Surrogate-model predictions

Formula; Method; Remark; W_sep [J m-2]
film of B2 HoMg(100) on cubic RbI(110); ML-estimated r2SCAN+rVV10; this method failed a lab check: work of separation; 0.5
Fddd TiSi2(010) on Pm-3m VTc(110); ML-estimated r2SCAN+rVV10; -; 4.3
film of trigonal AgScSe2(10-10) on orthorhombic BaBr2(101); ML-estimated r2SCAN+rVV10; -; 0.6
film of orthorhombic Na2PtO2(011) on chalcopyrite CuAlTe2(103); ML-estimated r2SCAN+rVV10; -; 0.6